Estimates from a network trained on simulations for possibly hypothetical materials (not simulated directly)

crystal & method & interface energy [J/m²] \\
\hline
NbC on Cd2SeTe(110) & ML-r²SCAN & 0.9 \\